{"formula": "CaGeO₂(O₂)", "sg": "No. 4", "xc": "ML-r2SCAN shifted to the HSE06 gap", "birefringence at a wavelength of 589 nm": 0.094}
{"formula": "Zn₃AsSe₄I", "sg": "No. 186", "xc": "ML-r2SCAN+rVV10 shifted to the HSE06 gap", "birefringence at a wavelength of 589 nm": 0.250}
{"formula": "Ra₁₃Ge₈Si₆P₂₂", "sg": "No. 121", "xc": "ML-r2SCAN+rVV10 shifted to the HSE06 gap", "birefringence at a wavelength of 589 nm": 0.157}
{"formula": "C₁₂H₁₄O₁₆Zn₃", "sg": "No. 2", "xc": "ML-r2SCAN+rVV10 shifted to the HSE06 gap", "birefringence at a wavelength of 589 nm": 0.123}
{"formula": "C₁₂H₁₁N₃O₇", "sg": "No. 2", "xc": "ML-r2SCAN+rVV10 shifted to the HSE06 gap", "birefringence at a wavelength of 589 nm": 0.48}
{"formula": "C35H33NO4Se", "sg": "P1", "xc": "ML-r2SCAN+rVV10 shifted to the HSE06 gap", "birefringence at a wavelength of 589 nm": 0.212}
{"formula": "SeBr3Cl", "sg": "Pmn21", "xc": "ML-r2SCAN+rVV10 shifted to the HSE06 gap", "birefringence at a wavelength of 589 nm": 0.55}
{"formula": "Cs3Ta(O2)4", "sg": "I-42m", "xc": "ML-r2SCAN shifted to the HSE06 gap", "birefringence at a wavelength of 589 nm": 0.043}
{"formula": "Mg₁₀Zn₃Co₃Cu₆Se₆S₁₆", "sg": "No. 2", "xc": "ML-r2SCAN shifted to the HSE06 gap", "birefringence at a wavelength of 589 nm": 0.36}
{"formula": "Ac2U2Mo2Ru2O15", "sg": "P312", "xc": "ML-r2SCAN+U shifted to the HSE06 gap", "birefringence at a wavelength of 589 nm": 0.53}
{"formula": "Rb₅Gd₅Si₃Sn₂S₂₀", "sg": "No. 4", "xc": "ML-r2SCAN+rVV10 shifted to the HSE06 gap", "birefringence at a wavelength of 589 nm": 0.060}
{"formula": "C₁₄H₁₁FN₂OTe", "sg": "No. 2", "xc": "ML-r2SCAN+rVV10 shifted to the HSE06 gap", "birefringence at a wavelength of 589 nm": 0.87}